Estimated by a model fitted to DFT

θ-Al₂O₃ (C2/m), interstitial Ni (Niᵢ) diffusion, charge state +1 by ML-HSE06 => migration barrier 0.13 eV
polar orthorhombic HfO₂ (Pca2₁), V_Hf-mediated P_Hf diffusion, charge state -3 by ML-r2SCAN => migration barrier 3.56 eV
bixbyite Y₂O₃ (Ia3̄), interstitial B (Bᵢ) diffusion, charge state -1 by ML-predicted r2SCAN => migration barrier 1.75 eV
rutile TiO₂ (P4₂/mnm), V_Ti-mediated Y_Ti diffusion, charge state -5 by surrogate HSE06 => migration barrier 2.02 eV
4H-SiC (P6₃mc), interstitial Fe (Feᵢ) diffusion, charge state +3 by surrogate HSE06 => migration barrier 2.89 eV
zinc-blende ZnS (F4̄3m), V_Zn-mediated Ge_Zn diffusion, charge state 0 by ML-HSE06 => migration barrier 1.86 eV
diamond-cubic Si (Fd3̄m), interstitial Cr (Crᵢ) diffusion, charge state +1 by estimated HSE06 => migration barrier 0.72 eV